Output of a DFT surrogate for known or invented materials (not calculations):

glassy Te55Sb26Ge19 by ML-r2SCAN with HSE06's shift (remark: a learned potential made the glass; this method failed a lab check) → estimated optical band gap E_g from the Tauc plot 0.54 eV
glassy Hf0.51Y0.49O0.9N0.57 by ML-r2SCAN with HSE06's shift (remark: a learned potential made the glass; this method failed a lab check) → estimated optical band gap E_g from the Tauc plot 3.43 eV
glassy La2O3–ZnO–CaO (24.2 mol% La2O3, 48.4 mol% ZnO, 27.3 mol% CaO) by ML-r2SCAN with HSE06's shift (remark: a learned potential made the glass; this method failed a lab check) → estimated optical band gap E_g from the Tauc plot 3.88 eV
amorphous Ta94Mg6 oxide by ML-r2SCAN with HSE06's shift (remark: a learned potential made the glass; this method failed a lab check) → estimated optical band gap E_g from the Tauc plot 4.67 eV
amorphous Ti33Si32Nb22Zr13 oxide by ML-r2SCAN with HSE06's shift (remark: a learned potential made the glass; this method failed a lab check) → estimated optical band gap E_g from the Tauc plot 4.36 eV
amorphous N54Si46 oxide by ML-r2SCAN with HSE06's shift (remark: a learned potential made the glass; this method failed a lab check) → estimated optical band gap E_g from the Tauc plot 4.73 eV
amorphous La53Zr26Al21 oxide by ML-r2SCAN with HSE06's shift (remark: a learned potential made the glass; this method failed a lab check) → estimated optical band gap E_g from the Tauc plot 5.34 eV
glassy SiO2-P2O5 (molar ratio 98:2) by ML-r2SCAN with HSE06's shift (remark: a learned potential made the glass; this method failed a lab check) → estimated optical band gap E_g from the Tauc plot 8.05 eV
glassy HfO2–ZrO2–TiO2–MgO (38 mol% HfO2, 30 mol% ZrO2, 21 mol% TiO2, 11 mol% MgO) by ML-r2SCAN with HSE06's shift (remark: a learned potential made the glass; this method failed a lab check) → estimated optical band gap E_g from the Tauc plot 4.41 eV
glassy Al2O3–HfO2–SiO2 (34.2 mol% Al2O3, 57.7 mol% HfO2, 8.1 mol% SiO2) by ML-r2SCAN with HSE06's shift (remark: a learned potential made the glass; this method failed a lab check) → estimated optical band gap E_g from the Tauc plot 5.82 eV
glassy Te79P11Se10 by ML-r2SCAN with HSE06's shift (remark: a learned potential made the glass; this method failed a lab check) → estimated optical band gap E_g from the Tauc plot 0.52 eV
amorphous Zr53Al34Ge13 oxide by ML-r2SCAN with HSE06's shift (remark: a learned potential made the glass; this method failed a lab check) → estimated optical band gap E_g from the Tauc plot 5.31 eV
glassy Te29Se27Ge25Si19 by ML-r2SCAN with HSE06's shift (remark: a learned potential made the glass; this method failed a lab check) → estimated optical band gap E_g from the Tauc plot 1.00 eV
amorphous La60P40 oxynitride with 11% N by ML-r2SCAN with HSE06's shift (remark: a learned potential made the glass; this method failed a lab check) → estimated optical band gap E_g from the Tauc plot 5.08 eV
glassy Ta2O5–K2O–SrO (37.4 mol% Ta2O5, 25.2 mol% K2O, 37.4 mol% SrO) by ML-r2SCAN with HSE06's shift (remark: a learned potential made the glass; this method failed a lab check) → estimated optical band gap E_g from the Tauc plot 5.13 eV
glassy Te83Se13Bi4 by ML-r2SCAN with HSE06's shift (remark: a learned potential made the glass; this method failed a lab check) → estimated optical band gap E_g from the Tauc plot 0.54 eV
glassy Se70Ba24Ag6 by ML-r2SCAN with HSE06's shift (remark: a learned potential made the glass; this method failed a lab check) → estimated optical band gap E_g from the Tauc plot 1.58 eV
glassy Al2O3–TiO2–Ta2O5 (54.9 mol% Al2O3, 36.1 mol% TiO2, 9 mol% Ta2O5) by ML-r2SCAN with HSE06's shift (remark: a learned potential made the glass; this method failed a lab check) → estimated optical band gap E_g from the Tauc plot 4.38 eV
glassy Si0.62B0.38O1.55N0.17 by ML-r2SCAN with HSE06's shift (remark: a learned potential made the glass; this method failed a lab check) → estimated optical band gap E_g from the Tauc plot 6.38 eV
glassy Ge45Se30Mg25 by ML-r2SCAN with HSE06's shift (remark: a learned potential made the glass; this method failed a lab check) → estimated optical band gap E_g from the Tauc plot 1.18 eV
glassy WO3–Ta2O5–Nb2O5–Al2O3 (80.2 mol% WO3, 9 mol% Ta2O5, 5.4 mol% Nb2O5, 5.4 mol% Al2O3) by ML-r2SCAN with HSE06's shift (remark: a learned potential made the glass; this method failed a lab check) → estimated optical band gap E_g from the Tauc plot 4.08 eV
glassy Zr49S22Se15Te14 by ML-r2SCAN with HSE06's shift (remark: a learned potential made the glass; this method failed a lab check) → estimated optical band gap E_g from the Tauc plot 2.32 eV
glassy Al0.43Hf0.34Nb0.23O0.76N0.76 by ML-r2SCAN with HSE06's shift (remark: a learned potential made the glass; this method failed a lab check) → estimated optical band gap E_g from the Tauc plot 3.23 eV
glassy Hf0.76Sc0.17La0.07O0.79N0.73 by ML-r2SCAN with HSE06's shift (remark: a learned potential made the glass; this method failed a lab check) → estimated optical band gap E_g from the Tauc plot 3.25 eV
glassy SiO2-B2O3-GeO2 (molar ratio 81.7:7.5:10.8) by ML-r2SCAN with HSE06's shift (remark: a learned potential made the glass; this method failed a lab check) → estimated optical band gap E_g from the Tauc plot 6.71 eV
glassy SiO2-Al2O3-Ta2O5 (molar ratio 90.1:4.9:4.9) by ML-r2SCAN with HSE06's shift (remark: a learned potential made the glass; this method failed a lab check) → estimated optical band gap E_g from the Tauc plot 5.65 eV
glassy Se63Ga26In11 by ML-r2SCAN with HSE06's shift (remark: a learned potential made the glass; this method failed a lab check) → estimated optical band gap E_g from the Tauc plot 1.61 eV
amorphous Sn60C22Ge18 oxide by ML-r2SCAN with HSE06's shift (remark: a learned potential made the glass; this method failed a lab check) → estimated optical band gap E_g from the Tauc plot 2.92 eV
glassy Y0.65Lu0.35O0.96N0.36 by ML-r2SCAN with HSE06's shift (remark: a learned potential made the glass; this method failed a lab check) → estimated optical band gap E_g from the Tauc plot 3.32 eV
glassy Se54Te27Al19 by ML-r2SCAN with HSE06's shift (remark: a learned potential made the glass; this method failed a lab check) → estimated optical band gap E_g from the Tauc plot 0.98 eV
glassy As40In60 by ML-r2SCAN with HSE06's shift (remark: a learned potential made the glass; this method failed a lab check) → estimated optical band gap E_g from the Tauc plot 0.50 eV
glassy Si0.51Al0.25B0.18Zr0.06O1.25N0.35 by ML-r2SCAN with HSE06's shift (remark: a learned potential made the glass; this method failed a lab check) → estimated optical band gap E_g from the Tauc plot 4.79 eV